Machine-learning estimates for real and hypothetical materials.

crystal, space group, theory, work function [eV]
(100) tetragonal Rh3 Sn2 surface, P4/mbm, ML-DFT-r2SCAN, 4.4